Sn3SSe2 (010) in P2_1/c, No. 14 by ML-r²SCAN+rVV10 → ionization potential 4.69 eV